According to ML-r2SCAN, the (Ti_Mo + Mo_Ti) defect complex in monoclinic Ti8MoAl2 [C2/m, No. 12] (charge: 0) has a site-exchange energy for two neighboring atoms of 0.08 eV.
At the ML-r2SCAN level, the (Si_U + U_Si) defect complex in hexagonal uranium disilicide [P6_422, No. 181] (charge: 0) shows a site-exchange energy for two neighboring atoms of 4.10 eV.
At the ML-r2SCAN level, the (Mg_Ru + Ru_Mg) defect complex in hexagonal MgRu3 [P-6m2, No. 187] (charge: 0) shows a site-exchange energy for two neighboring atoms of 0.71 eV.
At the ML-r2SCAN level, the (P_Zr + Zr_P) defect complex in trigonal ZrPd2P2 [P-3m1, No. 164] (charge: 0) shows a site-exchange energy for two neighboring atoms of 3.83 eV.
According to ML-r2SCAN, the (Mg_Cd + Cd_Mg) defect complex in tetragonal ordered Mg0.5Cd0.5SnP2 [I-4, No. 82] (charge: 0) has a site-exchange energy for two neighboring atoms of -0.03 eV.
According to ML-r2SCAN+U, Pb and Hf on each other's sites in Pb2HfO4 [Aea2] (charge: 0) has a site-exchange energy for two neighboring atoms of 2.01 eV.
According to ML-r2SCAN, the (As_Sn + Sn_As) defect complex in hexagonal Ba5As5Sn [P-6m2, No. 187] (charge: 0) has a site-exchange energy for two neighboring atoms of 1.31 eV.
According to ML-r2SCAN, the (O_Sm + Sm_O) defect complex in trigonal samarium oxide [P-3m1, No. 164] (charge: 0) has a site-exchange energy for two neighboring atoms of 9.54 eV.
According to ML-r2SCAN, the Cu–Tb antisite pair in orthorhombic Cu4Si4Tb3 [Immm, no. 71] (charge: 0) has a site-exchange energy for two neighboring atoms of 3.32 eV.
At the ML-r2SCAN level, the (Sb_La + La_Sb) defect complex in orthorhombic La4GeSbN [Cmcm, No. 63] (charge: 0) shows a site-exchange energy for two neighboring atoms of 4.41 eV.
At the ML-r2SCAN level, Ga and Mg on each other's sites in MgGa2GeN4 [I-42m] (charge: 0) shows a site-exchange energy for two neighboring atoms of 0.47 eV.
At the ML-r2SCAN level, the (As_Ni + Ni_As) defect complex in orthorhombic NiSbAs [Pmn2_1, No. 31] (charge: 0) shows a site-exchange energy for two neighboring atoms of 2.55 eV.
According to ML-r2SCAN, the (Dy_K + K_Dy) defect complex in orthorhombic K3DyY4 [Pmn2_1, No. 31] (charge: 0) has a site-exchange energy for two neighboring atoms of 0.40 eV.
At the ML-r2SCAN level, the (Hf_Ge + Ge_Hf) defect complex in monoclinic Hf2AlGe [P2_1/m, No. 11] (charge: 0) shows a site-exchange energy for two neighboring atoms of 3.82 eV.
At the ML-r2SCAN level, the (Cu_Al + Al_Cu) defect complex in hexagonal BaCu2Al3 [P6/mmm, No. 191] (charge: 0) shows a site-exchange energy for two neighboring atoms of 0.41 eV.
At the ML-r2SCAN level, the (Al_Ni + Ni_Al) defect complex in monoclinic Ni5Pt6Al [C2/m, No. 12] (charge: 0) shows a site-exchange energy for two neighboring atoms of 0.21 eV.